Machine-learning estimates for materials that may not exist

compound & method & interface energy E$_{int}$ [J/m^2] \\
\hline
Ta3Sn on ZnO(0001) & ML-r²SCAN & -1.91 \\
3C-SiC(110) covered by Ta & ML-r²SCAN & 1.51 \\
4H-SiC(000-1) covered by FeCo$_{2}$Si & ML-r²SCAN & 3.01 \\
ZnO(10-10) covered by La & ML-r²SCAN & -6.76 \\
InAs(001) covered by VAu$_{2}$ & ML-r²SCAN & 0.66 \\
In$_{2}$AsP(110) covered by Zn & ML-r²SCAN & 0.58 \\
β-Ga$_{2}$O$_{3}$(010) covered by LaH$_{2}$ & ML-r²SCAN & -1.79 \\
InP(001) covered by BaSi & ML-r²SCAN & -0.61 \\
CdTe(110) covered by NiGe & ML-r²SCAN & 1.13 \\
AlGaAs$_{2}$(110) covered by Ta$_{2}$Si & ML-r²SCAN & 1.47 \\
AlP(001) covered by WB$_{2}$ & ML-r²SCAN & 1.75 \\
Ti3Pd5 on O-terminated diamond(001) & ML-r²SCAN & -4.25 \\